Estimated by a model fitted to DFT

surrogate r2SCAN gives diffusion of interstitial zirconium in 3C-SiC (charge state +1) a migration barrier of 1.93 eV.
ML-predicted HSE06 predicts that the antimony–vacancy pair moving on the zirconium sublattice in monoclinic ZrO2 (charge state -3) has a migration barrier of 2.8 eV.